Predictions of a model fitted to DFT for known or invented materials (not first-principles results).

We ran ML-r2SCAN on an amorphous SiO2/HfO2 stack with an oxide layer whose cations are 50% aluminum and 50% molybdenum (remark: a learned potential made the glass; this method failed a lab check; the HfO2 is largely crystalline) and found that its threshold shift is 0.028 V.

We ran ML-r2SCAN on amorphous SiO2/HfO2 with an oxide layer of 50% Al and 50% B (remark: a learned potential made the glass; this method failed a lab check; the HfO2 is largely crystalline) and found that its threshold shift is 0.027 V.

When amorphous SiO2/HfO2 with a dipole layer of Sc oxide is calculated with ML-r2SCAN (remark: a learned potential made the glass; this method failed a lab check; the HfO2 is largely crystalline), the threshold shift is -0.118 V.

We ran ML-r2SCAN on amorphous SiO2/HfO2 with an oxide layer of 75% Al and 25% Rb (remark: a learned potential made the glass; this method failed a lab check; the HfO2 is largely crystalline) and found that its threshold shift is -0.569 V.

We ran ML-r2SCAN on an amorphous SiO2/HfO2 stack with an oxide layer whose cations are 50% cesium and 50% scandium (remark: a learned potential made the glass; this method failed a lab check; the HfO2 is largely crystalline) and found that its threshold shift is -1.089 V.

We ran ML-r2SCAN on an amorphous SiO2/HfO2 stack with an oxide layer whose cations are 75% tellurium and 25% thorium (remark: a learned potential made the glass; this method failed a lab check; the HfO2 is largely crystalline) and found that its threshold shift is -0.745 V.

We ran ML-r2SCAN on amorphous SiO2/HfO2 with a dipole layer of Y oxide (remark: a learned potential made the glass; this method failed a lab check; the HfO2 is largely crystalline) and found that its threshold shift is -0.389 V.

When an amorphous SiO2/HfO2 stack with an oxide layer whose cations are 75% magnesium and 25% lithium is calculated with ML-r2SCAN (remark: a learned potential made the glass; this method failed a lab check; the HfO2 is largely crystalline), the threshold shift is -0.532 V.